Estimates for ideal, clean interfaces

Formula, Functional, Work of interfacial separation [J m-2]
aragonite-type NdBO3(101) on HfO2(001) (Pbca), ML-predicted r2SCAN+rVV10, 1.73